Estimates for ideal, clean interfaces

Cu(110) deposited on Nb₃Si₂(100) by ML-r2SCAN+rVV10 → work of separation 3.8 J m⁻²
YIr₂(110) deposited on ScS(100) by ML-r2SCAN+rVV10 → work of separation 2.9 J m⁻²
MoP(10-10) deposited on Sr₃SnO(100) by ML-r2SCAN+rVV10 → work of separation 2.1 J m⁻²
CuTe(001) deposited on CuAlSe₂(101) by ML-r2SCAN+rVV10 (remark: this method failed a lab check: work of separation) → work of separation 0.2 J m⁻²
Pm-3m Ca3SnO(110) on I41/a CaWO4(112) by ML-r2SCAN+rVV10 → work of separation 0.8 J m⁻²
Pnma LaAsTe(100) on Fm-3m PbS(100) by ML-r2SCAN+rVV10 → work of separation 0.9 J m⁻²
Ag(110) deposited on ScTaO₄(010) by ML-r2SCAN+rVV10 (remark: this method failed a lab check: work of separation) → work of separation 0.7 J m⁻²
PaAs(100) deposited on Ba₂Nb₅O₉(001) by ML-r2SCAN+rVV10 → work of separation 1.8 J m⁻²
I4/mmm MoSi2(001) on Pm-3m ErMg(111) by ML-r2SCAN+rVV10 → work of separation 3.3 J m⁻²
Ac(111) deposited on Cr₃C(010) by ML-r2SCAN+rVV10 → work of separation 3.2 J m⁻²
Re(10-10) deposited on Ca₃SnO(110) by ML-r2SCAN+rVV10 (remark: this method failed a lab check: work of separation) → work of separation 1.9 J m⁻²
P63/mmc Mg(10-10) on P-31c Ti6O(10-10) by ML-r2SCAN+rVV10 → work of separation 2.4 J m⁻²